Surrogate-model predictions

| formula | case | method | migration barrier [eV] |
|---|---|---|---|
| zinc blende CdTe | interstitial cobalt diffusion, charge state 0 | surrogate r2SCAN | 0.38 |
| zircon-type HfSiO4 | interstitial iron diffusion, charge state +2 | estimated r2SCAN | 0.55 |